Surrogate-model predictions

Q: What does ML-estimated HSE06 give for a Li–Y defect pair (Li(Hf)–Y(Hf)) in monoclinic HfO2 (remark: shallow levels aren't counted)?
A: The (+1/0) donor level above the valence band is 0.49 eV.

Task: estimate the ML-HSE06 result for Nb on Y's site next to a vacancy of O in cubic Y2O3 in Ia-3 (remark: shallow levels aren't counted).
Answer: (0/−1) acceptor level above the valence band 5.19 eV

Q: What does estimated HSE06 give for a Be–Ni defect pair (Be(Ga)–Ni(i)) in beta-Ga2O3 in C2/m (remark: shallow levels aren't counted)?
A: The (+2/+1) double donor level above the valence band is 0.21 eV.

Q: What does ML-estimated HSE06 give for a Ge–vacancy defect pair (Ge(C)–V(C)) in 4H-SiC (remark: shallow levels aren't counted)?
A: The (−1/−2) double acceptor level above the valence band is 2.73 eV.

Task: estimate the ML-HSE06 result for Zr on O's site next to interstitial Co in monoclinic ZrO2 in P21/c (remark: shallow levels aren't counted).
Answer: (+1/0) donor level above the valence band 3.97 eV

Q: What does estimated HSE06 give for a Bi–Pd defect pair (Bi(Si)–Pd(Si)) in Si (remark: shallow levels aren't counted)?
A: The (0/−1) acceptor level above the valence band is 0.88 eV.

Task: estimate the ML-predicted HSE06 result for a Be–F defect pair (Be(Al)–F(i)) in theta-Al2O3 (remark: shallow levels aren't counted).
Answer: (+1/0) donor level above the valence band 0.31 eV

Q: What does ML-HSE06 give for Ag on Ge's site next to interstitial Cu in alpha-quartz GeO2 in P3121 (remark: shallow levels aren't counted)?
A: The (+2/+1) double donor level above the valence band is 0.36 eV.